Machine-learning estimates, not calculations

{"formula": "Fm-3m PtSn2(111) on Im-3m W(110)", "xc": "ML-r2SCAN+rVV10", "interface separation energy [J m⁻²]": 2.47}
{"formula": "film of scheelite-type hafnium germanate (112) on tetragonal zirconia(101)", "xc": "ML-r2SCAN+rVV10", "interface separation energy [J m⁻²]": 3.19}
{"formula": "Ce(111) on O-ended PdCoO2(0001) (delafossite structure)", "xc": "ML-r2SCAN+rVV10", "remark": "this method has passed no lab check, and failed one on pairs that react", "work of interfacial separation per unit area [J m⁻²]": 5.19}
{"formula": "film of anti-ThCr2Si2-type Gd2BiO2(103) on tetragonal molybdenum disilicide (001)", "xc": "ML-r2SCAN+rVV10", "interface separation energy [J m⁻²]": 1.62}
{"formula": "P6/mmm LaZn5(10-10) on Fm-3m Pt(100)", "xc": "ML-r2SCAN+rVV10", "interface separation energy [J m⁻²]": 4.72}
{"formula": "film of hexagonal BaAgSb(10-10) on cubic ErAuSn(110)", "xc": "ML-r2SCAN+rVV10", "interface separation energy [J m⁻²]": 1.17}
{"formula": "titanium aluminide (101)/zirconium carbide (001) stack", "xc": "ML-r2SCAN+rVV10", "remark": "this method has passed no lab check, and failed one on pairs that react", "work of interfacial separation per unit area [J m⁻²]": 2.51}
{"formula": "film of L10 NbIr(101) on cubic scandium trialuminide (100)", "xc": "ML-r2SCAN+rVV10", "interface separation energy [J m⁻²]": 3.98}
{"formula": "film of monoclinic Ni5Ge3(100) on rhombohedral copper aluminum oxide (11-20)", "xc": "ML-r2SCAN+rVV10", "remark": "this method failed a lab check: work of separation", "interface separation energy [J m⁻²]": 1.52}
{"formula": "P4/mmm FePt(001) on Pm-3m PrCd(111)", "xc": "ML-r2SCAN+rVV10", "interface separation energy [J m⁻²]": 3.79}
{"formula": "film of tetragonal tantalum phosphide (101) on hexagonal nickel antimonide (10-10)", "xc": "ML-r2SCAN+rVV10", "interface separation energy [J m⁻²]": 1.58}
{"formula": "film of cubic ScPdSb(110) on cubic zinc sulfide (110)", "xc": "ML-r2SCAN+rVV10", "interface separation energy [J m⁻²]": 0.94}